Properties predicted by machine learning for materials that may not exist

- FeRh3Ta2 (P4/mmm, no. 123), Ta/Fe site exchange, charge: 0: ML-r²SCAN energy to exchange two nearby atoms 0.24 eV
- BaCd3 (P63/mmc, no. 194), Cd/Ba site exchange, charge: 0: ML-r²SCAN energy to exchange two nearby atoms 1.73 eV
- Au4CoMg (F-43m, no. 216), Mg/Co site exchange, charge: 0: ML-r²SCAN energy to exchange two nearby atoms 0.08 eV
- Sr6YRh(BS3)6 (R-3), Sr and Y on each other's sites, charge: 0: ML-r²SCAN energy to exchange two nearby atoms 0.93 eV
- O7Ti2Tl2 (C2/m, no. 12), Ti/Tl site exchange, charge: 0: ML-r²SCAN+U energy to exchange two nearby atoms 1.12 eV
- HoNiSb (F-43m, no. 216), Ni/Ho site exchange, charge: 0: ML-r²SCAN+rVV10 energy to exchange two nearby atoms 5.64 eV
- barium cobalt niobate (P-3m1, no. 164), Co/Nb site exchange, charge: 0: ML-r²SCAN+U energy to exchange two nearby atoms 1.25 eV
- N3Ti5V (Cmmm, no. 65), N/Ti site exchange, charge: 0: ML-r²SCAN energy to exchange two nearby atoms 9.78 eV
- Ga2PtSr8 (C2/m, no. 12), Pt/Sr site exchange, charge: 0: ML-r²SCAN energy to exchange two nearby atoms 2.63 eV
- Ba5Ge2N6 (C2/m, no. 12), Ba/Ge site exchange, charge: 0: ML-r²SCAN energy to exchange two nearby atoms 4.09 eV
- Al2Fe8Si (C2/m, no. 12), Al/Fe site exchange, charge: 0: ML-r²SCAN energy to exchange two nearby atoms -0.14 eV
- melilite-type Ca2O7Si2Zn, Zn/Si site exchange, charge: 0: ML-r²SCAN energy to exchange two nearby atoms 2.25 eV
- Ru2Sc2Y (I4/mmm, no. 139), Sc/Ru site exchange, charge: 0: ML-r²SCAN energy to exchange two nearby atoms 2.29 eV
- Ba3GdO9Pd2 (P63/mmc, no. 194), Pd/Gd site exchange, charge: 0: ML-r²SCAN energy to exchange two nearby atoms 2.10 eV
- Ni11Ge3S2 (I4/mmm), Ge and Ni on each other's sites, charge: 0: ML-r²SCAN+rVV10 energy to exchange two nearby atoms 1.98 eV
- Be2CuGaTe4 (I-42m, no. 121), Cu/Be site exchange, charge: 0: ML-r²SCAN+rVV10 energy to exchange two nearby atoms 0.11 eV
- Sr3CaIn18Cu4Ag10 (Pmmm), Cu and Ag on each other's sites, charge: 0: ML-r²SCAN energy to exchange two nearby atoms -0.04 eV
- Ti3Pd4Ge (Pmmm), Ge and Ti on each other's sites, charge: 0: ML-r²SCAN energy to exchange two nearby atoms 0.65 eV
- Ag7Al2Sr3 (P-3m1, no. 164), Sr/Ag site exchange, charge: 0: ML-r²SCAN energy to exchange two nearby atoms 1.39 eV
- SrAuIn (Pnma), Au and In on each other's sites, charge: 0: ML-r²SCAN energy to exchange two nearby atoms 0.59 eV
- MoSTe (Pnnm, no. 58), Mo/Te site exchange, charge: 0: ML-r²SCAN energy to exchange two nearby atoms 6.37 eV
- CaOS6Sn2Sr2 (P-421m, no. 113), Sn/Ca site exchange, charge: 0: ML-r²SCAN energy to exchange two nearby atoms 1.99 eV
- zirconium orthosilicate (I41/amd, no. 141), Si/Zr site exchange, charge: 0: ML-r²SCAN energy to exchange two nearby atoms 7.99 eV
- BeO4Zn3 (Pmn21, no. 31), Be/Zn site exchange, charge: 0: ML-r²SCAN energy to exchange two nearby atoms 0.27 eV